Estimates, from a fitted model

# ML-estimated elastic constant C11 [GPa]; ML-estimated highest phonon frequency [cm⁻¹]
Ga3Se5: 65 288
Fe₃Cu: 160 294
RbNaSO₄: 64 1174
AlS₂: 90 528
Mg₀.₈Cu₀.₂CO₃: 200 1597
Ag₃Zn₂In₃S₆Te₂: 77 333
Sr₃AlI₃F₆: 66 581
Zn₂Ag₂BrF₅: 110 456